These calculated values have been blurred a little, so none is exact

approximate HSE06 run on hexagonal BN, complex of N in place of one B atom and an O atom occupying a N site finished: pair binding energy (N_B(0) + O_N(+1) → N_B–O_N(+1)) = 0.72 eV
approximate HSE06 run on 4H-SiC, complex of P at a site normally held by C and substitutional As on the Si site at nearest-neighbour separation (remark: As_Si–P_C(+2) can rearrange into a lower defect) finished: binding energy when E_F lies at mid-gap = -0.94 eV
approximate HSE06 run on molybdenite (MoS2) [P63/mmc], Nb_Mo substitutional defect paired with a single C atom replacing S at nearest-neighbour distance finished: binding energy in the neutral charge state = -0.26 eV
approximate HSE06 run on β-Ga2O3, nearest-neighbor pair of an extra, interstitial oxygen atom and titanium on the gallium site finished: complex binding energy, Ti_Ga(+1) + O_i(0) → Ti_Ga–O_i(+1) = 0.28 eV
approximate HSE06 run on monoclinic ZrO2, one Si atom in place of a host Zr atom paired with Ti occupying one Zr site at nearest-neighbour distance (remark: some electrons of Si_Zr–Ti_Zr(-3) may be the host's own; some electrons of Si_Zr(-2) may be the host's own) finished: fixed-charge binding energy for Si_Zr(-2) + Ti_Zr(-1) → Si_Zr–Ti_Zr(-3) = -0.5 eV
approximate HSE06 run on θ-Al2O3, complex of an empty Al lattice site and substitutional Si on the Al site at nearest-neighbour separation (remark: the host may rearrange around Si_Al–v_Al(-1)) finished: binding energy (positive if they attract) (Si_Al(+1) + v_Al(-2) → Si_Al–v_Al(-1)) = 0.7 eV
approximate HSE06 run on germanium, P on the Ge site paired with substitutional Sn on the Ge sublattice finished: binding energy (positive if they attract) (Fermi level at the conduction band's bottom) = 0.37 eV
approximate HSE06 run on ZB InP, sulfur atom occupying a phosphorus site next to a vacant phosphorus site (remark: the host may rearrange around S_P–v_P(0)) finished: binding energy for all-neutral constituents = 1.14 eV
approximate HSE06 run on C [Fd-3m], substitutional O on the C sublattice beside As at a C site finished: pair binding energy (As_C(+1) + O_C(+1) → As_C–O_C(+2)) = -0.13 eV
approximate HSE06 run on SiGe, ordered as zinc blende (the real alloy is random), P_Ge-Sn_Ge complex (remark: P_Ge–Sn_Ge(+1) can rearrange into a lower defect; Sn_Ge(0) can rearrange into a lower defect) finished: binding energy of the neutral pair = -0.03 eV
approximate HSE06 run on anatase TiO2, O monovacancy and the V_O defect side by side finished: binding energy with pair and constituents neutral = -0.58 eV
approximate HSE06 run on hafnon, HfSiO4, vacancy on the Si sublattice adjacent to substitutional P on the Si site (remark: P_Si–v_Si can rearrange into a lower defect; v_Si can rearrange into a lower defect) finished: binding energy (positive if they attract) (P_Si(+1) + v_Si(-1) → P_Si–v_Si(0)) = 0.17 eV